Estimates from a network trained on simulations for materials that may not exist:

With ML-DFT (r2SCAN), we obtain for the (021) surface of Cr4NbSi4 (space group Pnma) a vacuum work function of 4.45 eV.
Calculations on amorphous Si44Zr31Ta25 oxynitride with 20% N with ML-r2SCAN+rVV10 (remark: a learned potential made the glass) yield an energy of formation of -2.76 eV/atom.
Calculations on DyPoBr (space group Pmmn) with ML-r2SCAN+rVV10 yield an electron effective mass m* of 0.65 m₀.
Calculations on the (112) facet of Zn3LaSi (space group I4mm) with ML-DFT (PBEsol) yield a vacuum work function of 3.92 eV.
With an ML model of the study of adsorption in HSE06+D4 (starting from r2SCAN's structures), we obtain for the (110) facet of Ga4ZnNi3La2 (space group P-4m2) an E_ads(H) from HSE06+D4 of -0.75 eV.
With ML-r2SCAN+rVV10, we obtain for BiBa4LiTe3 (space group Pnma) (at T = 300 K) a κ_lat without phonon-isotope scattering of 1.33 W m⁻¹ K⁻¹.
With ML-r2SCAN+rVV10, we obtain for PbY2Te4H7 (space group P2_1/c) a hole mass of 0.64 m₀.
Calculations on Ru2BiIn5O (space group P4_1) with ML-DFT (r2SCAN) yield an estimated E_g of 0.00 eV.
With ML-r2SCAN+rVV10, we obtain for a dilute Mn impurity in carbon (space group P6_3/mmc) a heat of solution ΔH_sol from the pure element of 5.04 eV.
With ML-DD-r2SCANH with spin-orbit coupling, we obtain for Sn3Ba4O10 (space group Cmce) an estimated E_g of 5.54 eV.
With ML-r2SCAN+rVV10 with HSE06 band edges, we obtain for the P6/mmm YCu5 (10-10)/P-1 In4Sn3O12 (001) contact (remark: this method failed a lab check) a barrier height Φ_Bn of -0.67 eV.
With ML-r2SCAN+rVV10 with HSE06 band edges, we obtain for Pm-3m Ca3PN(110) on I-42d CuGaS2(101) a hole barrier from Ca3PN into CuGaS2 of 1.35 eV.
Calculations on KH3Se2O6 (space group Pc) with ML-hybrid DFT (HSE06) yield a high-frequency dielectric constant ε_∞ of 2.70.
With ML-r2SCAN with HSE06 band edges, we obtain for a Ga_S center in Ga9Y9CaS28 (space group Pmn2_1) (at the allowed chemical potentials that minimize its formation energy) (remark: further charges may be stable) a formation energy (E_F = E_g/2) of 2.47 eV.
With ML-G0W0 with spin-orbit coupling, we obtain for In2PdSiSe6 (space group P2/c) an estimated E_g of 1.59 eV.
With ML-DFT (r2SCAN), we obtain for a-HfO2-MgO-La2O3 (27 mol% MgO and 12.4 mol% La2O3, balance HfO2) (remark: a learned potential made the glass) a static relative permittivity ε_r of 19.3.
Calculations on Pnnm OsSb2 (010) on top of Pmc2_1 ScAlN2 (010) [wurtzite (10-10)], coincidence cell 2 with ML-r2SCAN+rVV10 with HSE06 band edges yield a hole barrier from OsSb2 into ScAlN2 of 1.46 eV.
Calculations on LiSi3BO8 (space group P-1) with ML-DFT (r2SCAN) (remark: without LO-TO splitting) yield a maximum zone-center phonon frequency (no LO-TO splitting) of 1242 cm^-1.
With ML-PBEsol + spin-orbit coupling, we obtain for RhAl3Sc4Se2 (space group R-3) an electron-phonon resistivity at 300 K of 94 μΩ cm.
With ML-hybrid DFT (HSE06), we obtain for AgSbS6 (space group P2_1/c) an estimated E_g of 1.60 eV.
With ML-DFT (r2SCAN), we obtain for the GdSi/β-Ga2O3 (-201) contact a specific interface energy γ_i of -4.09 J m⁻².
With ML-DFT (r2SCAN), we obtain for the (01-11) facet of Gd2O2PbN2 (space group P-3m1) a surface energy γ of 0.87 J m⁻².
With ML-hybrid DFT (HSE06), we obtain for SiS2F12 (space group P4mm) a high-frequency dielectric constant ε_∞ of 1.93.
Calculations on V12SrBa2F36 (space group R3) with ML-r2SCAN+U yield an estimated E_g of 0.17 eV.